Approximate values from a learned model for known or invented materials (not first-principles results).

When InSr3Se4Cl (112) (space group I4/mcm) (from the bulk band edges) is calculated with ML-HSE06, the ionization energy is 5.80 eV.